Predictions of a model fitted to DFT for possibly hypothetical materials

crystal & symmetry & system & functional & remark & result \\
\hline
Gd3BiO3 & C2/m & O vacancy, in the growth that favours it most & ML-r2SCAN with HSE06 band edges & further charges may be stable & defect formation energy at mid-gap 0.70 eV \\
GePBr & Pnma, No. 62 & substitutional C impurity at the P site & an ML model of the study of a defect (r2SCAN+rVV10, against HSE06's band edges) & further charges may be stable & defect formation energy (DFE) with EF at the center of the band gap, under defect-favoring growth conditions 2.37 eV \\
magnesium cadmium sulfide (Mg2Cd3S5) & I-4m2, No. 119 & substitutional In impurity at the Cd site, in the growth regime where the defect forms most readily & ML-r2SCAN+rVV10 with HSE06 band edges & further charges may be stable & defect formation energy at mid-gap -0.43 eV \\
lithium orthovanadate & I-42m, No. 121 & substitutional N impurity at the O site, in the growth regime where the defect forms most readily & ML-r2SCAN with HSE06 band edges & further charges may be stable & defect formation energy at mid-gap 2.82 eV \\